At the ML-HSE level, V2Fe3Cu4 in C2/m shows an estimated band gap of 0.00 eV.

At the ML-HSE level, Sc4Nb5C4N5 in P63mc shows an estimated band gap of 0.00 eV.

At the ML model of an optimally tuned hybrid with spin-orbit coupling level, NiIn2SnO6 in C2 shows an estimated band gap of 2.91 eV.

According to an ML model of an optimally tuned hybrid, Sr2Sc2O5 in P4/mmm has an estimated band gap of 4.26 eV.

According to ML-HSE, TbMn3Pd2 in P6/mmm (remark: 4f levels left out) has an estimated band gap of 0.00 eV.

According to ML-HSE, RbGeBrF2 in P21/m has an estimated band gap of 4.52 eV.

According to ML-PBE0, Sr17Ca9SnO27 in P3m1 has an estimated band gap of 3.87 eV.

At the ML-HSE06 with spin-orbit coupling level, KLiThSe3 in Cmcm shows an estimated band gap of 3.05 eV.

At the ML-HSE level, BaSrSiO4 in P-3m1 shows an estimated band gap of 6.11 eV.

At the ML-HSE level, PtGeO4 in I41md shows an estimated band gap of 2.54 eV.

According to ML-HSE, K6Ba2SrTe6 in R-3 has an estimated band gap of 3.05 eV.

According to ML-HSE, Al2CS in Pna21 has an estimated band gap of 3.58 eV.

According to ML-G0W0 with spin-orbit coupling, ordered CsSn0.4Ge0.6BiTe3 in C2 has an estimated band gap of 1.00 eV.

At the ML-HSE level, Ce2Ru2Pb in Cmmm shows an estimated band gap of 0.00 eV.

According to ML-HSE, AgS2Br2 in P-1 has an estimated band gap of 1.01 eV.

At the ML-HSE level, In2Te in Pnma shows an estimated band gap of 0.00 eV.

According to ML-HSE, ordered Na0.5Li0.5CaAs in P4/nmm has an estimated band gap of 1.74 eV.

At the ML-HSE level, TlMnF3 in Pm-3m shows an estimated band gap of 4.40 eV.

According to ML-HSE, SrSe in P63/mmc has an estimated band gap of 3.04 eV.

According to ML-HSE, AuHgZn2Sb2Br2 in Pmma has an estimated band gap of 0.53 eV.

According to ML-HSE, BaSrOTe in P-1 has an estimated band gap of 2.86 eV.

According to ML-HSE, Np3Se6IBr2Cl3 in P-1 has an estimated band gap of 1.38 eV.

According to ML-HSE, Ba10Sr5Au6S8O16 in P-1 has an estimated band gap of 2.41 eV.

According to ML-HSE, Sm4Hf3O12 in P-1 (remark: 4f levels left out) has an estimated band gap of 5.98 eV.